Output of a DFT surrogate for possibly hypothetical materials.

When triclinic C2H4Cl2Pt (P-1) is calculated with ML-r²SCAN+rVV10 shifted to the HSE06 gap, the direct absorption at 589 nm is 0.0 per μm.
When hexagonal calcium cobalt phosphide (Ca6CoP5) (P6_3/mcm) is calculated with ML-r²SCAN shifted to the HSE06 gap, the direct absorption at 589 nm is 20.6 per μm.
We ran ML-r²SCAN+U shifted to the HSE06 gap on monoclinic Hg3KCsBrClF6 (P2_1/c) and found that its direct absorption at 589 nm is 0.0 per μm.
We ran ML-r²SCAN shifted to the HSE06 gap + spin-orbit coupling on orthorhombic Rb2OSn (Cmcm) and found that its direct absorption at 589 nm is 14.8 per μm.
When Th6O11 (P-1) is calculated with ML-r²SCAN+U shifted to the HSE06 gap, the direct absorption at 589 nm is 5.2 per μm.
When Mg2GaCr3S8 (Pc) is calculated with ML-r²SCAN shifted to the HSE06 gap, the direct absorption at 589 nm is 0.0 per μm.
When B8H13N2O5Si (Pc) is calculated with ML-r²SCAN+rVV10 shifted to the HSE06 gap, the direct absorption at 589 nm is 0.0 per μm.
When orthorhombic strontium silver platinum fluoride (SrAg2PtF8) (Pmmm) is calculated with ML-r²SCAN shifted to the HSE06 gap, the direct absorption at 589 nm is 0.0 per μm.
When TbLu2B6Br3O12 (R3c) is calculated with ML-r²SCAN shifted to the HSE06 gap, the direct absorption at 589 nm is 0.0 per μm.
When C20H15OBSe2 (P-1) is calculated with ML-r²SCAN+rVV10 shifted to the HSE06 gap, the direct absorption at 589 nm is 0.0 per μm.
When trigonal Ca6As3F2I (P-3m1) is calculated with ML-r²SCAN shifted to the HSE06 gap, the direct absorption at 589 nm is 0.0 per μm.
When CsNaFeO2 (Cccm) is calculated with ML-r²SCAN+U shifted to the HSE06 gap, the direct absorption at 589 nm is 0.0 per μm.
When Sr2IBr2Cl (R-3m) is calculated with ML-r²SCAN+rVV10 shifted to the HSE06 gap, the direct absorption at 589 nm is 0.0 per μm.
We ran ML-r²SCAN+rVV10 shifted to the HSE06 gap on orthorhombic calcium tin lead selenide (Ca2SnPb2Se6) (Ama2) and found that its direct absorption at 589 nm is 0.6 per μm.
When triclinic RbCeS2O8 (P-1) is calculated with ML-r²SCAN+U shifted to the HSE06 gap, the direct absorption at 589 nm is 0.0 per μm.
When tetragonal potassium platinum hydride (K2PtH4) (P4_2/mnm) is calculated with ML-r²SCAN shifted to the HSE06 gap + spin-orbit coupling, the direct absorption at 589 nm is 0.0 per μm.